Formula; Space group; Case; Method; Surface energy [J/m2]
LiLaNi; Cmcm, #63; (111) facet; ML-r2SCAN; 0.70
alpha-Mg₂C₃; -; (010) facet; ML-r2SCAN; 0.84
Ca3Ag4In; P4/mmm; (312) surface; ML-r2SCAN; 0.73
BiYIr₄; F4̄3m, #216; (100) facet; ML-r2SCAN; 1.68
Rb₂BeGeTe₄; Cc, #9; (001) facet; ML-r²SCAN+rVV10; 0.26
Sr₃H₅At; Cmcm, #63; (112) facet; ML-r2SCAN; 0.45
Na₇O₂(PO₄); Cc, #9; (010) facet; ML-PBEsol; 0.50
BaCoAs₂; R3̄m, #166; (101̄4) facet; ML-r2SCAN; 0.47
ScAl₃₁As₁₆P₁₆; C2, #5; (301̄) facet; ML-r2SCAN; 0.94
Rh₂Mo₃Te₃; C2/m, #12; (001) facet; ML-r²SCAN+rVV10; 0.24
Pb3ZrO5; Pca21; (010) surface; ML-r²SCAN+rVV10; 0.48
AlWO₃; Pca2₁, #29; (010) facet; ML-r2SCAN; 1.63